crystal	symmetry	method	remark	first-order pressure coefficient of the electronic gap [meV/GPa]
C12H14CoV4O5Se2	P-1	ML-r2SCAN+rVV10	-	-12
Tb3Er4LuS12	Pmmn	ML-r2SCAN	4f levels left out	-34
Cu1 Mg1 O6 V2	P1, triclinic	ML-r2SCAN+U	-	-13
Fe4 Mn1 O8 Zn1	F-43m, cubic	ML-r2SCAN+U	-	-18
Al1 O5 Sr1 Ta1	C2/c, monoclinic	ML-r2SCAN	-	22
Ag2 Ba1 Te4 Zr1	I222, orthorhombic	ML-r2SCAN+rVV10	-	-136
C10H16Br6In2P2	Pm, monoclinic	ML-r2SCAN+rVV10	-	-76
double perovskite Ca2TaCrO6	-	ML-r2SCAN+U	-	2
P2 Se1 Te2	R-3m, rhombohedral	ML-r2SCAN+rVV10	-	-70
Ga1 Nb2 Rh2 Sb1	I-42d, tetragonal	ML-r2SCAN	-	-2
Co1 O3 Si1	Pnma, orthorhombic	ML-r2SCAN+U	-	-9
Au1 Bi1 O3	R-3m, rhombohedral	ML-r2SCAN	-	8